ML estimates for possibly hypothetical materials (not calculations):

Q: What does ML-DFT (r2SCAN) give for W₁₁Mo₇Cr₁₂Nb₂ [C222, orthorhombic]?
A: The mean sound speed is 3.5 km/s.

Task: estimate the ML-DFT (r2SCAN) result for CaTiPd₂ [Fm3̄m, cubic].
Answer: mean sound speed 2.2 km/s

Q: What does ML-DFT (r2SCAN) give for Al₃Os₄Ta [P4/mmm, tetragonal]?
A: The mean sound speed is 3.5 km/s.

Q: What does ML-DFT (r2SCAN) give for PtSrGe₂ [Cmcm, orthorhombic]?
A: The mean sound speed is 2.3 km/s.

Q: What does ML-r²SCAN+rVV10 give for CsRuTe3 [P21/c]?
A: The mean sound speed is 1.6 km/s.

Q: What does ML-DFT (r2SCAN) give for Ac₅Si₃N₉ [I4₁22, tetragonal]?
A: The mean sound speed is 3.2 km/s.

Task: estimate the ML-r²SCAN+U result for WBaOF₄ [Pbcm, orthorhombic].
Answer: mean sound speed 2.2 km/s

Q: What does ML-DFT (r2SCAN) give for CrRuB4 [P6/mmm]?
A: The mean sound speed is 5.9 km/s.

Q: What does ML-r²SCAN+U give for Y2MoO5 [Pnma]?
A: The mean sound speed is 4.7 km/s.

Task: estimate the ML-DFT (r2SCAN) result for Au₂Cu₄InZrY₂ [P1, triclinic].
Answer: mean sound speed 2.3 km/s

Q: What does ML-DFT (r2SCAN) give for Sc₂Au [I4/mcm, tetragonal]?
A: The mean sound speed is 2.1 km/s.

Task: estimate the ML-DFT (r2SCAN) result for Sr8YMg2 [C2/m].
Answer: mean sound speed 1.8 km/s